# Estimates from a network trained on simulations

Al₂PdTi₃ in P4mm, no. 99 | ML-DFT-PBEsol | enthalpy of formation: -0.48 eV atom⁻¹
Mg2WO5 in C2/m, (110) surface | ML-DFT-r2SCAN | E_surf: 0.49 J m-2
Ge₃Bi₂Sb₆ in R-3m, no. 166, migration of the Sb interstitial, path: the easiest | ML-r2SCAN+rVV10 on a learned potential's paths | E_mig: 0.42 eV
amorphous Ta₈₂Co₁₄Nb₄ alloy (at.%) | ML-DFT-r2SCAN (remark: a learned potential made the glass) | gravimetric density: 15.37 g/cm^3
interface of AlP₀.₄₃₇₅Sb₀.₅₆₂₅ with In₀.₂₅Ga₀.₇₅As, coherently strained to (001)-oriented GaAs | ML-HSE06 + spin-orbit coupling (remark: this method failed a lab check) | CBO (second layer relative to the first layer): -0.20 eV
Pd₄NiCr in C2/m, no. 12, (001) face | ML-RPBE | RPBE E_ad(CO): -1.26 eV
MnSnLu₄Se₂ in P-6, no. 174 | ML-r2SCAN+rVV10 | estimated band gap: 0.00 eV
In₆Lu₃Dy₂SmO₁₂ in R-3m, no. 166 | ML-optB86b-vdW (remark: 4f levels left out) | estimated band gap: 0.73 eV
V₂In₂Ni₅Cs₂O₁₄ in P-1, no. 2, (001) face | ML-r2SCAN+U+rVV10 | ionization energy: 3.20 eV
Ba2Pd5Ag5 in Pmmm | ML-DFT-PBEsol | estimated band gap: 0.00 eV
NbZn12 in I4/mmm, (110) surface | ML-DFT-r2SCAN | E_surf: 1.24 J m-2
ZnHg₄S₅ in R3m, no. 160 | ML-r2SCAN+rVV10 | electron effective mass m*: 0.063 m_e
Hf₅Ce₂N₉ in C2/m, no. 12 | ML-DFT-PBEsol | bulk modulus: 206 GPa
SrRhH2F8 in C2/m | ML-r2SCAN+rVV10 | m_h: 12.8 m_e
Hf₄InSi₃Te₄ in P-42m, no. 111 | ML-DFT-r2SCAN | electrical resistivity at 300 K: 18.6 uOhm cm
SnAl₂CdAs₄ in I-42m, no. 121, at 300 kelvin | ML-r2SCAN+rVV10 | isotopically pure lattice thermal conductivity: 14.4 W/m·K
Th₂Te₃ in I4/mmm, no. 139, (110) face | ML-DFT-r2SCAN | *OH adsorption energy ΔE from r2SCAN: -2.26 eV
TiTb₂B₄ in Immm, no. 71 | ML-PBEsol + spin-orbit coupling | electrical resistivity at 300 K: 29.2 uOhm cm
Ta₈Ti₃C₇ in P-3m1, no. 164, (0001) face | ML-DFT-PBEsol | E_surf: 2.93 J m-2
H₂₃C₂₀N₇O₅F₆ in P-1, no. 2 | ML-r2SCAN+rVV10 | electron effective mass m*: 12.7 m_e
ScAgBaS₃ in Cmcm, no. 63, neutral missing S atom, S-rich conditions | ML-r2SCAN+rVV10 | formation energy E_f: 2.28 eV
RbIn2Bi2 in P-6m2, (11-21) surface | ML-r2SCAN+rVV10 | WF: 3.64 eV
PbCaF₆ in R-3, no. 148 | ML-DFT-r2SCAN | electron effective mass m*: 1.08 m_e
rhombohedral RbHoO₂ (10-14)/zircon-type CaCrO₄ (100) | ML-r2SCAN+rVV10 with HSE06 band edges (remark: 4f levels left out) | VBO (film relative to the substrate): 2.19 eV